Properties predicted by machine learning:

[ML-r²SCAN+U] LiBiNi(PO4)2 (C2/c), (001) surface: VBM depth below vacuum = 6.63 eV
[ML-r2SCAN meta-GGA] triclinic Ga2AsN (P1), (0 1 0)-oriented surface: VBM depth below vacuum = 5.27 eV
[ML-r2SCAN meta-GGA] SrB2O4 (Pbcn), (110) surface: VBM depth below vacuum = 6.16 eV
[ML-r²SCAN+rVV10] SnICl (Pmmn), (012) surface: VBM depth below vacuum = 6.14 eV